Estimates for ideal, clean interfaces

formula & method & remark & work of separation [J/m²] \\
\hline
P6/mmm NbAu2(10-10) on I41md TaP(103) & surrogate r2SCAN+rVV10 & - & 3.95 \\
Ti₃Al (0001)/BaTe (100) interface & surrogate r2SCAN+rVV10 & this method failed a lab check: work of separation & 1.27 \\
CoGa (111)/BeTe (111)A interface & surrogate r2SCAN+rVV10 & this method failed a lab check: work of separation & 2.26 \\
ScGe (001)/TiSi (210) interface & surrogate r2SCAN+rVV10 & - & 2.04 \\
monoclinic HfO₂ (101̄)/BaAu₂O₄ (110) interface & surrogate r2SCAN+rVV10 & - & 1.39 \\
Pnma LaYO3(100) on Pnma LaInO3(100) & surrogate r2SCAN+rVV10 & - & 2.68 \\
Cu₃Ge (001)/Ta₂GaC (0001) interface & surrogate r2SCAN+rVV10 & - & 4.11 \\
V₂B₃ (010)/InGaO₃ (112̄0) interface & surrogate r2SCAN+rVV10 & this method failed a lab check: work of separation & 3.04 \\
FeSn (101̄0)/Pt (100) interface & surrogate r2SCAN+rVV10 & - & 3.58 \\
Rb₂S₃ (100)/rhombohedral LaAlO₃ (112̄0) interface & surrogate r2SCAN+rVV10 & - & 0.77 \\
Ba₂PbO₄ (110)/LiCoO₂ (0001) interface & surrogate r2SCAN+rVV10 & - & 1.16 \\
P42/mnm ZnF2(110) on Cmc21 BaZnF4(110) & surrogate r2SCAN+rVV10 & - & 0.72 \\